Estimates for ideal, clean interfaces

| Formula | Functional | Remark | Work of separation [J m⁻²] |
|---|---|---|---|
| In(101) in contact with rutile-type SnO2(110) | estimated r2SCAN+rVV10 | this method failed a lab check: a work of adhesion's change between two substrates | 1.29 |